# Estimates from a network trained on simulations for known or invented materials

With ML-HSE06 hybrid DFT, we obtain for Al5Ga5As6Se6 in P-4, no. 81 a RI of 2.77.
Calculations on Rb2Ce2(SeO3)3F2 in Cm, no. 8 with ML-HSE06 hybrid DFT yield a RI of 1.71.
Calculations on Ca3YRhO6 in P42/mnm, no. 136 with ML-r2SCAN meta-GGA yield a RI of 2.11.
With ML-r²SCAN and HSE06, we obtain for La3Ga5SiO14 in P3, no. 143 a RI of 1.88.
Calculations on La3NbO7 in P21, no. 4 with ML-HSE06, of the electrons alone, at long wavelengths yield a RI of 2.06.
Calculations on CaLa2ZrO6 in R3, no. 146 with ML-r2SCAN meta-GGA yield a RI of 2.05.
Calculations on BaV2O6 in C2/c, no. 15 with ML-HSE06 hybrid DFT yield a RI of 1.77.
With ML-HSE06 hybrid DFT, we obtain for Li2AcAlS4 in P-1, no. 2 a RI of 2.14.
Calculations on NaMgN in Pnma, no. 62 with ML-r2SCAN meta-GGA yield a RI of 2.15.
With ML-r2SCAN meta-GGA, we obtain for Ba3Ga2N4 in P21/c a RI of 2.55.
Calculations on Na2SiSe3 in P-1, no. 2 with ML-r²SCAN and r²SCAN+rVV10 yield a RI of 2.09.
Calculations on BiCoSO6 in P-31c, no. 163 with ML-HSE06 hybrid DFT yield a RI of 2.26.
With ML-r2SCAN meta-GGA, we obtain for K2BeF4 in Pnma a RI of 1.391.
Calculations on K2Ti3Cl8 in C2/m, no. 12 with ML-HSE06 hybrid DFT yield a RI of 1.650.
Calculations on GaO(OH) in R3m, no. 160 with ML-r²SCAN, of the electrons alone, at long wavelengths yield a RI of 1.82.
Calculations on GeTlO3 in P21/c with ML-HSE06, of the electrons alone, at long wavelengths yield a RI of 1.95.
Calculations on Li2GaNb2VO10 in I4/m with ML-r²SCAN, of the electrons alone, at long wavelengths yield a RI of 2.21.
Calculations on TlBiTe2 in R-3m, no. 166 with ML-HSE06 hybrid DFT yield a RI of 4.81.
Calculations on SbMnO(PO4) in P21/c, no. 14 with ML-r²SCAN+U and HSE06 yield a RI of 1.84.
With ML-HSE06 hybrid DFT, we obtain for Zn4Ta2O9 in C2/c, no. 15 a RI of 1.98.
With ML-r²SCAN+U+rVV10 and HSE06, we obtain for VI2O9 in Cmc21, no. 36 a RI of 1.98.
With ML-r2SCAN meta-GGA, we obtain for Sr5Sb3O12F in P63/m, no. 176 a RI of 1.74.
Calculations on Fe4B6O12S in Cm, no. 8 with ML-r²SCAN+U and HSE06 yield a RI of 1.84.
With ML-r2SCAN meta-GGA, we obtain for Nb2Ni3Se8 in Pbam, no. 55 a RI of 3.93.